Formula & Space group & System & Theory & Remark & Result \\
\hline
AcIr2In2 & I4/mmm & - & ML-r2SCAN & - & longitudinal speed of sound 3.52 km s⁻¹ \\
C14H24N6K2 & P-1 & - & ML-r2SCAN+rVV10 & - & C13 9 GPa \\
AsSb$_{3}$Te$_{6}$ & No. 8 & 300 K & ML-r2SCAN+rVV10 & - & percentage contribution of four-phonon processes to the scattering of heat-carrying phonons 8.5 \\
KMg$_{4}$AsP$_{2}$ & No. 166 & - & ML-r2SCAN & - & valence band DOS mass 2.37 m₀ \\
BaPtBiTi & Cmcm & - & ML-r2SCAN+rVV10 & - & bare Drude plasma energy 2.34 eV \\
MgMoO3 & Pnma & - & ML-r2SCAN+U & - & hole mass parallel to the c-axis 3.5 m₀ \\
Al$_{3}$Cd$_{2}$Sb$_{3}$As$_{2}$ & No. 1 & - & ML-HSE06 & - & birefringence 0.075 \\
La$_{6}$MgGe$_{2}$S$_{14}$ & No. 143 & - & ML-r2SCAN & - & F$_{vib}$ including zero-point energy at 1000 K -364 meV/atom \\
Ni$_{3}$(P$_{2}$O$_{7}$)$_{2}$ & No. 2 & - & ML-r2SCAN+U & - & magnon energy bandwidth 61 meV \\
Zn2ScSbO6 & R3 & - & ML-r2SCAN+U shifted to the HSE06 gap & - & Δn(589 nm) 0.028 \\
YRu & I4122 & - & ML-r2SCAN & - & atomisation energy per atom 5.48 eV per atom \\
Ac(ThN$_{2}$)Br & No. 11 & - & ML-r2SCAN shifted to the HSE06 gap & - & ideal PCE at 0.5 μm absorber thickness (direct transitions only) 1.5 % \\
Na$_{3}$ErV$_{2}$O$_{8}$ (sodium erbium vanadium oxide) & No. 14 & - & ML-r2SCAN & - & bulk modulus divided by modulus of rigidity 1.98 \\
TmRuB$_{2}$ (thulium ruthenium boride) & No. 62 & - & ML-r2SCAN & - & ρ$_{calc}$ 10.1 g/cc \\
BaY$_{4}$Ga$_{5}$ intermetallic & No. 123 & - & ML-r2SCAN & - & spectral position of the reflectivity minimum 525 nm \\
Ba$_{5}$Th$_{4}$S$_{13}$ (barium thorium sulfide) & No. 139 & - & ML-HSE06 & - & estimated E$_{g}$^SOC 2.32 eV \\
Sr3AsCl3 & Pm-3m & As on Cl's site, in the growth that favours it most & ML-r2SCAN+rVV10 with HSE06 band edges & further charges may be stable & defect formation energy at the valence band maximum (q = -1) 2.66 eV \\
La$_{9}$GaCu$_{11}$Pt$_{3}$ intermetallic & No. 1 & - & ML-r2SCAN & - & figure of merit ρ$_{0λ}$ 28.5 ×10⁻¹⁶ Ω m² \\
Ag$_{9}$Pb$_{2}$O$_{8}$(NO$_{3}$) & No. 1 & - & ML-r2SCAN with spin–orbit coupling & - & valence-band spin splitting 9.33 meV \\
Ta$_{2}$GaCuNi$_{12}$ intermetallic & No. 47 & - & ML-r2SCAN & - & ρ$_{0λ}$ along the best axis 18.9 ×10⁻¹⁶ Ω m² \\
AgNb$_{4}$O$_{6}$ (silver niobium oxide) & No. 128 & - & ML-r2SCAN & - & R at λ = 650 nm 41.6 % \\
InCo3Bi3P4O3 & Pm & - & ML-r2SCAN+rVV10 & - & ρ$_{calc}$ 7.47 g/cc \\
KCu2H3Nb2O8F2 & C2/m & - & ML-r2SCAN & - & valence band DOS mass 8.6 m₀ \\
SbIrSe & No. 198 & - & ML-r2SCAN & - & r2SCAN band gap without spin-orbit coupling 1.40 eV \\